Q: What does ML-r2SCAN+U give for K2UO4 (I4/mmm, no. 139)?
A: The predicted bandgap energy is 2.48 eV.

Q: What does ML-r2SCAN meta-GGA give for Zr4PbC3 (P63/mmc, no. 194)?
A: The predicted bandgap energy is 0.00 eV.